Surrogate-model predictions for known or invented materials:

When Ta3Sr on amorphous ZrO2 is calculated with ML-r²SCAN (remark: a learned potential made the glass), the unrelaxed work of separation is 2.67 J/m². When the crystalline MoTa–HfO2 interface, with 7 interfacial O atoms per nm² is calculated with ML-r²SCAN (remark: a learned potential made the glass), the unrelaxed work of separation is 2.73 J/m². When the crystalline TcAu–HfO2 interface is calculated with ML-r²SCAN (remark: a learned potential made the glass), the unrelaxed work of separation is 1.35 J/m². When the V3Pt–ZrO2 interface is calculated with ML-r²SCAN (remark: a learned potential made the glass), the unrelaxed work of separation is 3.38 J/m². We ran ML-r²SCAN on largely disordered PdZn on amorphous ZrO2 with 4.5 O/nm² between them (remark: a learned potential made the glass) and found that its unrelaxed work of separation is 3.35 J/m². When the crystalline Ti3SnC4–Al2O3 interface, with 7 interfacial O atoms per nm² is calculated with ML-r²SCAN (remark: a learned potential made the glass), the unrelaxed work of separation is 2.12 J/m². We ran ML-r²SCAN on crystalline Ti3HfC4 on amorphous ZrO2 with 7 O/nm² between them (remark: a learned potential made the glass) and found that its unrelaxed work of separation is 3.52 J/m². We ran ML-r²SCAN on the crystalline OsMoN2–Al2O3 interface (remark: a learned potential made the glass) and found that its unrelaxed work of separation is 1.62 J/m².